Estimates, from a fitted model

Columns: ML-estimated work function φ [eV]; ML-estimated formation enthalpy [eV/atom]; ML-estimated highest Raman-active frequency [cm-1]; ML-estimated bulk modulus [GPa]
Ga1 P1 Se4, 5.26 -0.41 440 25.0